Task: estimate the ML-DFT (r2SCAN) result for cubic GaHf [P2₁3].
Answer: T_lum (film thickness 10 nm) 26.8 %

Q: What does ML-DFT (r2SCAN) give for hexagonal NbTa₃B₈ [P6/mmm]?
A: The T_lum (film thickness 10 nm) is 25.8 %.

Q: What does ML-DFT (r2SCAN) give for cubic FeVP₇Se [F4̄3m]?
A: The T_lum (film thickness 10 nm) is 27.9 %.

Task: estimate the ML-DFT (r2SCAN) result for tetragonal AuAg₄Sc₅ [P4/mmm].
Answer: T_lum (film thickness 10 nm) 55.1 %

Q: What does ML-DFT (r2SCAN) give for tetragonal SnNi₄Ca₂Ge₃ [P4̄m2]?
A: The T_lum (film thickness 10 nm) is 40.2 %.

Task: estimate the ML-DFT (r2SCAN) result for monoclinic Pt₈Rh₂V [C2/m].
Answer: T_lum (film thickness 10 nm) 11.8 %

Q: What does ML-DFT (r2SCAN) give for cubic ZnCuPtTi [F4̄3m]?
A: The T_lum (film thickness 10 nm) is 27.6 %.

Q: What does ML-DFT (r2SCAN) give for monoclinic SnPdSc₂ [P2₁/m]?
A: The T_lum (film thickness 10 nm) is 30.1 %.